Machine-learning estimates:

Crystal & Space group & Functional & Result \\
\hline
Ba$_2$BeAsP & C2/m & ML-DFT (r2SCAN) & predicted VBM–CBM gap 0.76 eV \\
SrZnH4 & I41/a & ML-DFT (r2SCAN) & ΔE$_f$ -0.39 eV/atom \\
LiBAs & P-3m1 & ML-DFT (r2SCAN) & m$_h$ 0.33 m0 \\
melt-quenched amorphous (SiO$_2$)$_{0.806}$(Y$_2$O$_3$)$_{0.075}$(TiO$_2$)$_{0.118}$ & - & an ML model of a learned potential & dens. 2.65 g/cm3 \\